Approximate values: calculated results with some random noise added.

Checked the approximate r2SCAN top of the highest hop in which the guest moves for Co-vacancy-assisted migration of Co-site Au in cobalt disilicide (CoSi₂) (Fm3̄m, No. 225, fluorite-type) and got about 2.35 eV.
Based on approximate r2SCAN, the top of the highest hop in which the guest moves for Ti-vacancy-assisted migration of Ti-site Co in titanium carbide (TiC) (Fm3̄m, No. 225, rock-salt) (remark: The search reached its limit of time before it had tried every likely hop, so a lower path is likelier than usual; The C atoms round a vacancy of Ti can bond to each other in many ways, of which a search meets only some) is estimated at about 6.68 eV.
The approximate r2SCAN prediction for the top of the highest hop in which the guest moves of P migration by the vacancy mechanism in TiN (Fm-3m, rock-salt, on N's site, paired with a vacancy of N) is about 3.71 eV.
In this work, the top of the highest hop in which the guest moves for O-vacancy-assisted migration of O-site N in lanthanum aluminate (LaAlO₃) (R3̄c, No. 167, rhombohedral, charge state +1) at the approximate HSE06 level is about 1.26 eV.
As for O-vacancy-assisted migration of O-site C in beryllium oxide (BeO) (P6₃mc, No. 186, wurtzite, charge state -2) (remark: At the highest saddle the closed shell isn't the lowest electronic state), the top of the highest hop in which the guest moves with approximate r2SCAN comes out at 5.2 eV.
In the approximate r2SCAN description of Ge-vacancy-assisted migration of Ge-site B in germanium (Ge) (Fd3̄m, No. 227, diamond-cubic, charge state -2, unpaired electrons: 1) (remark: The search reached its limit of time before it had tried every likely hop, so a lower path is likelier than usual; At the lowest form or the saddle a carrier is only weakly bound, and spreads over much of the supercell), the top of the highest hop in which the guest moves is about 2.36 eV.
Applied to N migration by the vacancy mechanism in GaAs (F-43m, zinc-blende, on As's site, paired with a vacancy of As, charge -1) (remark: The lowest form's or the saddle's largest moves, in the smaller cell and then in HSE06, add up to over 0.8 Å, so HSE06's value is less sure), approximate HSE06 gives the top of the highest hop in which the guest moves as about 2.49 eV.
Applied to O-vacancy-assisted migration of O-site Cl in yttrium oxide (Y₂O₃) (Ia3̄, No. 206, bixbyite, charge state +3), approximate r2SCAN gives the top of the highest hop in which the guest moves as 1.89 eV.
This section concerns Ge-vacancy-assisted migration of Ge-site O in germanium (Ge) (Fd3̄m, No. 227, diamond-cubic, charge state 0) (remark: At the lowest form or the saddle a carrier is only weakly bound, and spreads over much of the supercell), whose top of the highest hop in which the guest moves in approximate HSE06 is about 1.0 eV.
With the approximate r2SCAN functional, the top of the highest hop in which the guest moves for Zn-vacancy-assisted migration of Zn-site Sn in zinc sulfide (ZnS) (F4̄3m, No. 216, zinc-blende, charge state 0) works out to 1.49 eV.
Based on approximate r2SCAN, the top of the highest hop in which the guest moves for Mo migration by the vacancy mechanism in TaC (Fm-3m, rock-salt, on Ta's site, paired with a vacancy of Ta) (remark: The lowest form has the vacancy as far from the guest as the definition allows, so they may repel, and be kept together only by the definition) is estimated at 5.16 eV.
If approximate r2SCAN is used for Co migration by the vacancy mechanism in Ag (Fm-3m, fcc, on Ag's site, paired with a vacancy of Ag), the resulting top of the highest hop in which the guest moves is 1.01 eV.
In this work, the top of the highest hop in which the guest moves for O-vacancy-assisted migration of O-site S in hafnium oxide (HfO₂) (Pca2₁, No. 29, polar orthorhombic, charge state +2) at the approximate r2SCAN level is 0.67 eV.
If you need the top of the highest hop in which the guest moves for Ga-vacancy-assisted migration of Ga-site Ti in gallium oxide (Ga₂O₃) (C2/m, No. 12, β-phase, charge state -2), approximate HSE06 gives about 2.49 eV.
